Machine-learning estimates, not calculations

| Crystal | System | Theory | Pair binding energy (C_O(+3) + v_Ge(0) → C_O–v_Ge(+3)) [eV] |
|---|---|---|---|
| quartz-type GeO2 | complex of a C_O substitution and a vacancy on the Ge site | surrogate HSE06 | 8.78 |